# Neural-network predictions

According to ML-r2SCAN with HSE06 band edges, V_Ba in Ba₂ThHf₆O₁₆ [R3̄] (at the defect's most favorable μ limit) (remark: further charges may be stable) has a defect formation enthalpy with the Fermi energy at midgap of -0.1 eV. According to ML-r2SCAN with hybrid band edges, a-Sc₀.₈Si₀.₂O₁.₆ on Ge (remark: a learned potential made the glass; this method failed a lab check) has an electron barrier from Ge into Sc₀.₈Si₀.₂O₁.₆ of 3.0 eV. According to ML-r2SCAN, ThCuSi [P6̄m2] has a ΔH_f of -0.6 eV/atom. At the ML-r2SCAN with HSE06 band edges level, a Ni₂Ga₃/O-terminated diamond(110) Schottky contact (remark: this method failed a lab check) shows an n-type Schottky barrier height of 3.9 eV. According to ML-r2SCAN and HSE06, Eu₂Mg₃In₁₂Co₄O₃₀ [P2₁/c] has a static dielectric constant of 14. At the ML-r2SCAN+U and HSE06 level, Sr2AlWO6 [I4/mmm] shows a static dielectric constant of 22. According to ML-r2SCAN, Mg₂SiB₄₈C₂ [C222] has a ΔH_f of -0.1 eV/atom. At the ML-r2SCAN level, a (101)-oriented surface of Co₃Pt₂Si [P4/mmm] shows a work function Φ of 4.7 eV.